compound & space group & system & functional & heat of solution from its element [eV] \\
\hline
Bi & R-3m & dilute Cu solute & ML-r²SCAN+rVV10 & 1.65 \\